Surrogate-model predictions

Task: estimate the ML-estimated r²SCAN+rVV10 result for ruthenium aluminide (110) on Fe2P-structured palladium silicide (11−21) (remark: this method has passed no lab check, and failed one on pairs that react).
Answer: work of separation 3.61 J/m^2

Q: What does ML-estimated r²SCAN+rVV10 give for lithium fluoride (100) (Fm-3m) with a VRh3(100) (Pm-3m) overlayer (remark: this method failed a lab check: work of separation)?
A: The work of separation is 0.5 J/m^2.

Q: What does ML-estimated r²SCAN+rVV10 give for Co2MnGa(110) (Fm-3m) with a rhodium monotelluride (10-10) (P63/mmc) overlayer?
A: The work of separation is 2.28 J/m^2.

Q: What does ML-estimated r²SCAN+rVV10 give for indium(101) (I4/mmm) with a thorium monoselenide (100) (Fm-3m) overlayer?
A: The work of separation is 1.29 J/m^2.

Task: estimate the ML-estimated r²SCAN+rVV10 result for YCu5(0001) (P6/mmm) with a TiRe(100) (Pm-3m) overlayer.
Answer: work of separation 4.06 J/m^2

Task: estimate the ML-estimated r²SCAN+rVV10 result for lithium(110) (Im-3m) with a sodium(110) (Im-3m) overlayer.
Answer: work of separation 0.66 J/m^2

Task: estimate the ML-estimated r²SCAN+rVV10 result for thallium indium diselenide (100) (I4/mcm) with a Sc5Si3(0001) (P63/mcm) overlayer (remark: this method failed a lab check: work of separation).
Answer: work of separation 1.9 J/m^2

Q: What does ML-estimated r²SCAN+rVV10 give for SrBi2O4(100) (C2/m) with a ditantalum boride (001) (I4/mcm) overlayer (remark: this method failed a lab check: work of separation)?
A: The work of separation is 1.25 J/m^2.

Task: estimate the ML-estimated r²SCAN+rVV10 result for indium oxide (110) (Ia-3) with a vanadium diboride (10-11) (P6/mmm) overlayer (remark: this method failed a lab check: work of separation).
Answer: work of separation 1.81 J/m^2

Task: estimate the ML-estimated r²SCAN+rVV10 result for barium magnesium tungstate (100) (Fm-3m) with a FeNi3(100) (Pm-3m) overlayer (remark: this method failed a lab check: work of separation).
Answer: work of separation 2 J/m^2

Q: What does ML-estimated r²SCAN+rVV10 give for P63/mmc BaAgP(0001) on C2/c GdNbO4(22-1)?
A: The work of separation is 1.09 J/m^2.

Q: What does ML-estimated r²SCAN+rVV10 give for CuPd(110) on silicon nitride (10−10) (β-silicon nitride type) (remark: this method failed its lab check)?
A: The work of separation is 2.31 J/m^2.

Q: What does ML-estimated r²SCAN+rVV10 give for Fd-3m ZrW2(110) on I-42m V3S(100)?
A: The work of separation is 4.75 J/m^2.

Q: What does ML-estimated r²SCAN+rVV10 give for gold(001) on Ca-terminated orthorhombic perovskite-structured calcium stannate (010) (remark: this method failed a lab check: a work of adhesion's change between two substrates)?
A: The work of separation is 0.89 J/m^2.

Task: estimate the ML-estimated r²SCAN+rVV10 result for iridium trifluoride (01-12) (R-3c) with a titanium(10-11) (P63/mmc) overlayer (remark: this method failed a lab check: work of separation).
Answer: work of separation 4.4 J/m^2

Q: What does ML-estimated r²SCAN+rVV10 give for Mg3NF3(100) (Pm-3m) with a tungsten(110) (Pm-3n) overlayer (remark: this method failed a lab check: work of separation)?
A: The work of separation is 1.69 J/m^2.

Task: estimate the ML-estimated r²SCAN+rVV10 result for vanadium diboride (10-11) (P6/mmm) with a titanium aluminum carbide 312 (0001) (P63/mmc) overlayer.
Answer: work of separation 4.7 J/m^2

Task: estimate the ML-estimated r²SCAN+rVV10 result for cesium lead bromide (110) (Pm-3m) with a dimolybdenum nitride (101) (I41/amd) overlayer (remark: this method failed a lab check: work of separation).
Answer: work of separation 1.42 J/m^2

Task: estimate the ML-estimated r²SCAN+rVV10 result for nickel monosilicide (001) (Pnma) with an iridium(110) (Fm-3m) overlayer.
Answer: work of separation 4.76 J/m^2

Task: estimate the ML-estimated r²SCAN+rVV10 result for MgPd(100) (Pm-3m) with a Cr3C(010) (Pnma) overlayer.
Answer: work of separation 4.14 J/m^2

Q: What does ML-estimated r²SCAN+rVV10 give for platinum(001) on B-terminated aluminium diboride-structured scandium diboride (0001) (remark: this method has passed no lab check, and failed one on pairs that react)?
A: The work of separation is 5.12 J/m^2.

Task: estimate the ML-estimated r²SCAN+rVV10 result for lithium(110) on rock salt-structured potassium chloride (001) (remark: this method failed a lab check: a work of adhesion's change between two substrates).
Answer: work of separation 0.27 J/m^2

Q: What does ML-estimated r²SCAN+rVV10 give for lead(111) (Fm-3m) with a Hf5Te4(110) (I4/m) overlayer?
A: The work of separation is 0.84 J/m^2.

Task: estimate the ML-estimated r²SCAN+rVV10 result for Mo(110) on NiSi(011) (MnP structure) (remark: this method has passed no lab check, and failed one on pairs that react).
Answer: work of separation 4.01 J/m^2